Learned estimates of DFT results for materials that may not exist (not simulated directly):

Formula & Space group & System & Theory & Remark & Result \\
\hline
Bi2Cu4Mg2ThSb4(100) slab & P-43m & - & ML-RPBE & - & RPBE-calculated nitrogen adsorption energy ΔE_N* 0.46 eV \\
Si0.625Ge0.25Sn0.125/Si heterojunction, pseudomorphic on Si0.5Ge0.5(001) & - & - & ML-HSE06+SOC & this method failed a lab check & conduction band step from Si0.625Ge0.25Sn0.125 to Si -0.37 eV \\
monolayer GeSe/In(001) interface & - & - & ML-r2SCAN+rVV10 with HSE06 band edges & this method failed a lab check & n-type Schottky barrier 0.75 eV \\
Pt6Pd3Ga4Cr2Sc & P21/c & - & ML-r²SCAN & - & estimated E_g 0.00 eV \\
silicon aluminum strontium oxynitride glass (Al/(Si+Al+Sr) = 0.33, Sr/(Si+Al+Sr) = 0.04, N/(N+O) = 0.27) & - & - & an ML model of a learned potential & - & mass density ρ_m 2.75 g/cc \\
Mg12Ag2Ge6WO31 & P1 & - & ML-HSE06 & - & estimated E_g 1.67 eV \\
Al17O21N3 & P1 & N-on-Al antisite (NAl) & ML-r2SCAN with HSE06 band edges & further charges may be stable & (0/-1) thermodynamic transition level above the valence band edge 3.03 eV \\
Se0.53Te0.31Ge0.16 glass & - & - & ML-r2SCAN+rVV10 & a learned potential made the glass & formation energy E_f -0.04 eV per atom \\
BiAl2ZnNi4 & I4/mmm & - & ML-r²SCAN & - & bulk elastic modulus 80 GPa \\
SrLaNiTaO6 & R3m & (10-11) surface & ML-r2SCAN+U & - & ionisation energy 4.94 eV \\
amorphous Sb64Te17Se19 & - & - & ML-r2SCAN+rVV10 & a learned potential made the glass & material density 5.90 g/cc \\
KGa7As7P3 & P-6m2 & - & ML-r2SCAN+rVV10 & - & bulk elastic modulus 52 GPa \\
K2NaMnO4 & P212121 & - & ML-r2SCAN+U & - & rigidity modulus 17.4 GPa \\
InCe3C & Pm-3m & - & ML-r²SCAN & - & estimated E_g 0.00 eV \\
P6222 NbSi2(10-10) on I-42d CuPN2(110) & - & - & ML-r2SCAN+rVV10 with HSE06 band edges & this method failed a lab check & n-type Schottky barrier 1.98 eV \\
Ba2Sr4Si6PdRh2 & P-42m & - & ML-r²SCAN & - & estimated E_g 0.00 eV \\
β-Al0.25Ga1.75O3/β-Al0.5In0.5GaO3 on β-Al0.75Ga1.25O3(001) & - & - & an ML model of a dielectric-dependent hybrid+SOC & this method failed a lab check & valence band step from β-Al0.5In0.5GaO3 to β-Al0.25Ga1.75O3 -0.31 eV \\
As0.46Ge0.28Te0.26 glass & - & - & ML-r2SCAN+rVV10 & a learned potential made the glass & material density 5.17 g/cc \\
Si1−xGex (x = 0.40625)/Si1−xGex (x = 0.25) heterojunction, pseudomorphic on Si0.25Ge0.75(001) & - & - & ML-HSE06+SOC & this method failed a lab check & conduction band step from Si0.59375Ge0.40625 to Si0.75Ge0.25 -0.15 eV \\
BVO4 & P-1 & O self-interstitial (O_i) & ML-HSE06 & further charges may be stable & (0/-1) thermodynamic transition level above the valence band edge 2.84 eV \\
AlxGa1−xP (x = 0.625)/HgxMg1−xS (x = 0.125) heterojunction, pseudomorphic on GaAs(001) & - & - & ML-HSE06+SOC & this method failed a lab check & conduction band step from Al0.625Ga0.375P to Hg0.125Mg0.875S 0.02 eV \\
TlGaTe2 & I-42d & (116) surface, from the bulk band edges & ML-HSE06 & - & ionisation energy 5.17 eV \\
C7H3F3O2 & P21/c & - & ML-HSE06 & - & estimated E_g 3.91 eV \\
In0.5625Ga0.4375As0.0625Sb0.9375/InxGa1−xAs (x = 0.25) heterojunction, pseudomorphic on AlAs0.375Sb0.625(110) & - & - & ML-HSE06+SOC & this method failed a lab check & conduction band step from In0.5625Ga0.4375As0.0625Sb0.9375 to In0.25Ga0.75As -0.64 eV \\
TiNb2C3 & I4/mmm & - & ML-r²SCAN & - & estimated E_g 0.00 eV \\
In0.25Ga0.75As0.625P0.375/InxGa1−xAs (x = 0.125) heterojunction, pseudomorphic on In0.625Al0.375As(001) & - & - & ML-HSE06+SOC & this method failed a lab check & valence band step from In0.125Ga0.875As to In0.25Ga0.75As0.625P0.375 -0.11 eV \\
Sc3Ti3CoAs2 & P-62m & - & ML-r²SCAN & - & rigidity modulus 62 GPa \\
Sc0.66Pb0.24Zr0.1O1.43 glass & - & - & ML-r2SCAN+rVV10 & a learned potential made the glass & formation energy E_f -3.21 eV per atom \\
SrZrMo4S7O8 & Cc & interstitial Cl, in the growth that favours it most & ML-r2SCAN with HSE06 band edges & further charges may be stable & defect formation energy at mid-gap 1.68 eV \\
HfRu5Ga4 & P4/mmm & - & ML-r²SCAN & - & estimated E_g 0.00 eV \\
V3Ca5ZnGe & R3m & - & ML-r²SCAN & - & bulk elastic modulus 33.0 GPa \\
CoMnBaHf & P4mm & - & ML-r²SCAN & - & Drude plasma energy ħΩ_p 2.61 eV \\